Key facts about La2GaAu9
• ML-estimated formation enthalpy: -0.54 eV per atom

Correction: the ML-estimated lattice parameter a of CdAg2Rh3 (P4_132) is 0.3858 nm.